| formula | symmetry | case | functional | remark | result |
|---|---|---|---|---|---|
| O2Ti(110) | Pca21, no. 29 | from the bulk band edges | ML-HSE06 hybrid DFT | - | ionization potential 8.02 eV |
| YTi3N3 | P4/mmm | - | ML-r2SCAN meta-GGA | - | shear modulus 117 GPa |
| R-3m PtCoO2(0001) on Pm-3m ScPt3(100), fit 3 | - | - | ML-r2SCAN+rVV10 | this method failed a lab check | work of separation 5.84 J/m² |
| RuAl (110) on an In2O3 (110) (bixbyite type) substrate | - | - | ML-r2SCAN+rVV10 with HSE06 band edges | - | electron barrier -0.36 eV |
| non-crystalline Nb2O5–GeO2 (43.9 mol% Nb2O5, 56.1 mol% GeO2) | - | - | ML-r2SCAN meta-GGA | a learned potential made the glass | static dielectric constant 13.4 |
| Al4Cr3Cu | R-3c, no. 167 | - | ML-r2SCAN meta-GGA | - | plasma frequency 2.33 eV |
| Au4Be4Br24KLi3 | Cc, no. 9 | - | ML-r2SCAN+rVV10 | - | electron effective mass 4.0 m_e |
| As6Cs2Ge8P4Sr3 | P-3m1, no. 164 | at a temperature of 300 K | ML-r2SCAN+rVV10 | - | isotopically pure lattice thermal conductivity 2.25 W/(m K) |
| Ba4Ni6Pd3Sr8(110) | Imma, no. 74 | - | ML-r2SCAN meta-GGA | - | work function 2.36 eV |
| Nb3Te4 (10-10) (P63/m)/Na3P (10-10) (P63/mmc) stack | - | - | ML-r2SCAN+rVV10 with HSE06 band edges | this method failed a lab check | electron barrier 0.07 eV |
| Ba7O47Sr7Ta2Zr14(001) | P212121, no. 19 | - | ML-r2SCAN meta-GGA | - | ionization potential 4.94 eV |
| AlIr2Sr2 | Immm, no. 71 | - | ML-r2SCAN meta-GGA | - | predicted band gap 0.00 eV |